orthorhombic BaFeCo2F10 [Cmce, orthorhombic] by ML-r²SCAN+U -> effective mass (holes) 18.1 mₑ
Ba2MgGa2As4 [C2/m] by ML-r²SCAN+rVV10 -> effective mass (holes) 0.58 mₑ